# Predictions of a model fitted to DFT for possibly hypothetical materials

Compound & Symmetry & Method & Bulk modulus K [GPa] \\
\hline
monoclinic Cs$_6$Ag$_7$Te$_3$Cl$_{23}$ & C2/m, No. 12 & ML-r²SCAN+rVV10 & 22 \\
cubic CoMnIrGa intermetallic & F-43m, No. 216 & ML-r2SCAN meta-GGA & 199 \\
monoclinic WSbTe & P2$_1$/c, No. 14 & ML-r²SCAN+rVV10 & 109 \\
hexagonal K$_2$Ta$_6$N$_9$ (potassium tantalum nitride) & P-62m, No. 189 & ML-r2SCAN meta-GGA & 154 \\
rhombohedral Ba$_7$In$_4$SnRu$_4$O$_{24}$ & R3m, No. 160 & ML-r2SCAN meta-GGA & 153 \\
monoclinic Cu$_8$V$_7$ReO$_{32}$ (copper vanadium rhenium oxide) & Cm, No. 8 & ML-r²SCAN+U & 94 \\
triclinic MgGe$_{16}$MoPt$_6$O$_{48}$ & P1, No. 1 & ML-r2SCAN meta-GGA & 70 \\
orthorhombic IrCuZn$_4$ intermetallic & Cmcm, No. 63 & ML-DFT (PBEsol) & 143 \\
cubic ordered Al$_{0.5}$In$_{0.5}$Cu$_2$ & F-43m, No. 216 & ML-r2SCAN meta-GGA & 130 \\
CuMg2InSe4 & I-42m & ML-r2SCAN meta-GGA & 54 \\
orthorhombic BaCa$_2$IrO$_5$ (barium calcium iridium oxide) & Immm, No. 71 & ML-r2SCAN meta-GGA & 135 \\
triclinic Ti$_{15}$SeO$_{32}$ & P1, No. 1 & ML-r2SCAN meta-GGA & 185 \\